Specification: ML-estimated bulk modulus B of HfAl2O5 (No. 14), 190 GPa
In addition, the ML-estimated bulk modulus of RbAgC2N2 is 15.2 GPa.
Note that the room-temperature ML-estimated bulk modulus of InLuPt2 is 121 gigapascals.
Thanks — so Nb6FeSb2 has an ML-estimated bulk modulus K of 157 GPa, right?
"RuPO4","ML-estimated bulk modulus K","33 GPa"
Chapter 3 focuses on Ba2ZnTeO6, with an ML-estimated bulk modulus of 154 GPa.
Slide 4: Mg0.97Mn0.03O2K2 at a glance
ML-estimated compression modulus: 41.4 GPa
CuTiO2? ML-estimated bulk modulus is 146 gigapascals.
InFe2C displays an ML-estimated modulus of compression of 156 GPa.
For HgMoO3: ML-estimated bulk modulus ≈ 110 GPa
ML-estimated bulk modulus K (Li3BH6): 13.5 GPa